Please note that all values here are machine-learned estimates of the indicated method's results, not actual calculations or measurements. Some random noise has been added.

Entry for one C atom in an interstitial position in the first coordination shell of Bi occupying one Ce site in fluorite CeO2: ML-HSE06 neutral-pair binding energy = about 2.8 eV.
The ML-HSE06 value of the binding energy (separated minus paired, all defects neutral) for a pair of adjacent defects in InGaAs2 (P-4m2) comprising Ge substituting for Ga and the Cr_i defect is 0.2 eV.
With the ML-r2SCAN functional, the bulk-to-interface transfer energy (dopant energy at the best interface site minus that in the semiconductor) for Al at an interstitial site at the plane of contact between NbAu2 and Si(001) (remark: an idealized interface) works out to -2.8 eV.
Checked the ML-r2SCAN+rVV10 interfacial work of separation (both surfaces relaxed, impurity retained by the one that binds it more strongly) for a layer of Ir(111) on a substrate of fluorite-type SrF2(110) with 2.1 C atoms per square nanometre sandwiched between them (remark: this method failed a lab check: a work of adhesion's change between two substrates) and got about 0.35 J/m2.
Q: What is the ML-HSE06 defect-defect binding energy for Fe substituting for Sn and the Hf_i defect side by side in litharge-type SnO (remark: all defects neutral)? A: 1.2 eV.
At the ML-HSE06 level, the trap binding energy (last interstitial only, all species neutral, positive if trapped) for the vacancy-centred GaV cluster in silicon after capturing a single Zr interstitial is about 2.95 eV.
Turning to Br substituting for O with a vacancy on the Al sublattice as its nearest neighbour in Al2O3 (R-3c), the ML-HSE06 defect binding energy (pair and separate parts all uncharged, positive means bound) amounts to 9.0 eV.
Applied to a single Ag atom replacing Ga directly beside Sr on the Ga sublattice in InGaZnO4, ML-HSE06 gives the pair dissociation energy (energy needed to split the neutral pair into isolated neutral defects) as about 1.1 eV.
Our ML-r2SCAN estimate of the dopant segregation energy (positive if the dopant prefers the semiconductor interior to every interface site) for the Au_i defect placed at the V (bcc)-on-Ge(001) interface (remark: an idealized interface) is -2.9 eV.
For the pair dissociation energy (energy needed to split the neutral pair into isolated neutral defects) for the first-neighbour pair formed by one Ti atom in place of a host Be atom and an interstitial Fe atom in wurtzite BeO, the ML-HSE06 value is -0.1 eV.
We report the ML-r2SCAN+rVV10 film-substrate work of separation (including relaxation, with the impurity remaining on the surface where it is more stable) for Pt(001) in contact with rutile-type RuO2(101) across an interface containing B at 3.4 atoms per nm² (remark: this method has passed no lab check, and failed one on pairs that react) as about 2.0 J/m².
